YAlSe3 (C2/m) was studied in ML-r²SCAN+rVV10, where its hole mass equals 0.89 m_e.
Lu3 Mn5 O9 S3 (C2/c, no. 15) was studied in ML-r²SCAN+U, where its hole mass equals 3.18 m_e.
Within ML-r²SCAN+rVV10, F12 S2 Se1 (Immm, no. 71) is found to have a hole mass of 6.9 m_e.
Mn2 Mo2 O9 Pb1 (P-1, no. 2) was studied in ML-r²SCAN+U, where its hole mass equals 8.5 m_e.
Within ML-r²SCAN, Ba9 Hf5 Ir1 O23 Pt1 (C2/m, no. 12) is found to have a hole mass of 7.7 m_e.
struvite-type TlMgPO4·6H2O was studied in ML-r²SCAN+rVV10, where its hole mass equals 8.3 m_e.
K2 Mg1 O6 Pt2 (C2/m, no. 12) was studied in ML-r²SCAN, where its hole mass equals 3.6 m_e.
GeAsP (P21) was studied in ML-r²SCAN+rVV10, where its hole mass equals 0.56 m_e.
Be1 Ca1 O2 (Cmcm, no. 63) was studied in ML-r²SCAN+rVV10, where its hole mass equals 1.33 m_e.
Within ML-r²SCAN+rVV10, ZnIn2TeSe3 (P1) is found to have a hole mass of 0.53 m_e.
As4 Cs2 Ge1 Sr3 (C222, no. 21) was studied in ML-r²SCAN+rVV10, where its hole mass equals 1.09 m_e.
Within ML-r²SCAN+rVV10, Br3 Hg2 Se1 (P21/c, no. 14) is found to have a hole mass of 2.70 m_e.
Within ML-r²SCAN, Ba5Ti2N6 (P-1) is found to have a hole mass of 4.2 m_e.
Na3SbO4 (sodium orthoantimonate) (P4122, no. 91) was studied in ML-r²SCAN, where its hole mass equals 15.1 m_e.
Within ML-r²SCAN, B2 Ir1 O6 Zn1 (P21/c, no. 14) is found to have a hole mass of 5.0 m_e.
Cu1 F6 Na1 (R-3, no. 148) was studied in ML-r²SCAN, where its hole mass equals 9.4 m_e.
Within ML-r²SCAN+rVV10, Be1 O48 Si21 V2 (C2, no. 5) is found to have a hole mass of 13.9 m_e.
Within ML-r²SCAN+rVV10, Ba3P2 (barium phosphide) (R-3c, no. 167) is found to have a hole mass of 1.62 m_e.
B3 F13 O2 (C2, no. 5) was studied in ML-r²SCAN+rVV10, where its hole mass equals 34 m_e.
Within ML-r²SCAN, Mg2 O7 Sb2 (C2/m, no. 12) is found to have a hole mass of 3.01 m_e.
As1 Au2 Bi1 Na4 (Amm2, no. 38) was studied in ML-r²SCAN, where its hole mass equals 0.36 m_e.
Ac3 Co13 O28 Sr2 (P-1, no. 2) was studied in ML-r²SCAN+U, where its hole mass equals 8.6 m_e.
Within ML-r²SCAN+rVV10, Rb2Cd3Cl8 (C2/m) is found to have a hole mass of 7.5 m_e.
Ca1 Cl2 H1 (C2/m, no. 12) was studied in ML-r²SCAN+rVV10, where its hole mass equals 3.3 m_e.